Approximate values: calculated results with some random noise added.

Based on approximate r²SCAN, the lowest calculated energy vs. the NN pair (charge -1, separation 2.95 Å) for the arsenic–beryllium complex (AsC–BeC) in carbon (C) (Fd-3m, No. 227) is estimated at 0.55 eV.
The E_c(GdGaO3) - E_c(NbBO4) for Pnma GdGaO3(110) on top of I41/amd NbBO4(110) (remark: 4f levels left out), according to approximate r²SCAN+rVV10 with HSE06 band edges, is about 1.78 eV.
For Fm-3m BaSe(100) on Fm-3m PbSe(100), the E_c(BaSe) - E_c(PbSe) at the approximate r²SCAN+rVV10 with HSE06 band edges level of theory is 1.21 eV.
The value we adopt for the approximate HSE06 + spin-orbit coupling E_v(GaAs) - E_v(In0.25Al0.75As0.5P0.5) of GaAs/In0.25Al0.75As0.5P0.5 on GaAs(001) is 0.56 eV.
In approximate r²SCAN, the (0/−1) charge transition level above the VBM associated with the silicon–vacancy complex (SiAl–VN) in aluminum nitride (AlN) is about 4.24 eV.
The approximate HSE data give the metastable (−1/−2) charge transition level below the CBM for the carbon–hydrogen complex (C_N–H_i) in β-silicon nitride as about 1.95 eV.
